Output of a DFT surrogate for possibly hypothetical materials (not calculations).

crystal  functional  remark  work of separation [J/m²]
P6/mmm LaGa2(10-11) on Fm-3m Rh2P(100), fit 3  ML-r²SCAN+rVV10  this method failed a lab check  3.66
cubic potassium fluoride (100)/hexagonal SrCuAs(10-10) interface  ML-r²SCAN+rVV10  this method failed a lab check  0.40
Fddd TiSi2(001) on R-3 MnTiO3(0001)  ML-r²SCAN+rVV10  this method failed a lab check  1.43
cubic lithium(100)/monoclinic boron carbide (010) interface  ML-r²SCAN+rVV10  this method failed a lab check  2.96
cubic rubidium fluoride (100)/indium monoselenide (0001) (P-6m2) interface  ML-r²SCAN+rVV10  this method failed a lab check  0.19
cubic TiW(111) [bcc (111)]/cubic silicon(111) interface, coincidence cell 2  ML-r²SCAN+rVV10  this method failed a lab check  4.32
monoclinic bismuth tetratitanate (100)/tetragonal calcium molybdate (101) interface, coincidence cell 2  ML-r²SCAN+rVV10  this method failed a lab check  0.81
orthorhombic palladium tetrafluoride (110)/trigonal zirconium diselenide (0001) interface  ML-r²SCAN+rVV10  this method failed a lab check  0.47
Pnma MgB4(001) on Fm-3m BaS(100)  ML-r²SCAN+rVV10  this method failed a lab check  0.97
cubic hafnium nitride (100)/cubic barium zirconate (110) interface  ML-r²SCAN+rVV10  this method failed a lab check  1.78
tetragonal molybdenum monoboride (001)/orthorhombic tungsten diphosphide (010) interface  ML-r²SCAN+rVV10  this method failed a lab check  2.21
tetragonal niobium tetratelluride (100)/tetragonal barium titanate (100) interface  ML-r²SCAN+rVV10  this method failed a lab check  0.37
Pm-3m Ca3SnO(110) on P63/mmc Zr(0001)  ML-r²SCAN+rVV10  this method failed a lab check  1.44
rhombohedral KSmS2(10-14)/monoclinic TlAsS2(001) interface  ML-r²SCAN+rVV10  this method failed a lab check  0.46
Immm Nb3B4(001) on Pm-3m RbAu(110)  ML-r²SCAN+rVV10  this method failed a lab check  1.60
trigonal palladium ditelluride (0001)/cubic zinc sulfide (110) interface, coincidence cell 3  ML-r²SCAN+rVV10  this method failed a lab check  0.31
orthorhombic Cu3AsS4(110)/cubic germanium(100) interface  ML-r²SCAN+rVV10  this method failed a lab check  1.06
Cmcm Y3Ge4(001) on P21/m PbTi3O7(001)  ML-r²SCAN+rVV10  this method failed a lab check  1.84
orthorhombic aluminum tantalate (010)/tetragonal silver indium sulfide (101) interface  ML-r²SCAN+rVV10  this method failed a lab check  0.67
monoclinic Ni3Sn4(001)/orthorhombic Bi2MoO6(120) interface  ML-r²SCAN+rVV10  this method failed a lab check  0.86
monoclinic molybdenum dioxide (010)/monoclinic aluminum niobate (110) interface  ML-r²SCAN+rVV10  this method failed a lab check  0.94
cubic tetracalcium trialuminate (100)/rhombohedral barium titanate (11-20) interface  ML-r²SCAN+rVV10  this method failed a lab check  1.19
rhombohedral cadmium cyanamide (01-12)/hexagonal molybdenum diselenide (0001) interface  ML-r²SCAN+rVV10  this method failed a lab check  0.37
tetragonal magnesium fluoride (110)/orthorhombic Zr3AlN(021) interface  ML-r²SCAN+rVV10  this method failed a lab check  1.13
cubic YNi2(111)/tetragonal silver indium selenide (103) interface  ML-r²SCAN+rVV10  this method failed a lab check  2.71
cubic magnesium oxide (100)/cubic potassium sulfide (110) interface, coincidence cell 3  ML-r²SCAN+rVV10  this method failed a lab check  0.33
P6222 NbGe2(10-10) on Im-3m Ta(110), fit 3  ML-r²SCAN+rVV10  this method failed a lab check  4.13
cubic Ca3BiN(110)/tetragonal InGaSb2(100) [zincblende (110)] interface, coincidence cell 2  ML-r²SCAN+rVV10  this method failed a lab check  0.76
orthorhombic copper zinc silicon sulfide (010)/orthorhombic calcium titanate (010) interface  ML-r²SCAN+rVV10  this method failed a lab check  0.65
Fm-3m LaH2(111) on Fm-3m LaP(100)  ML-r²SCAN+rVV10  this method failed a lab check  1.06
hexagonal vanadium aluminum carbide (0001)/orthorhombic indium oxyfluoride (011) interface  ML-r²SCAN+rVV10  this method failed a lab check  3.01
cubic sodium bromide (100)/monoclinic zinc tungstate (010) interface  ML-r²SCAN+rVV10  this method failed a lab check  0.46